Estimates from a network trained on simulations for materials that may not exist (not simulated directly):

With ML-r2SCAN meta-GGA, we obtain for Mg2Cu2Ga (Fdd2, orthorhombic) a spin polarisation at Fermi level of 2 %.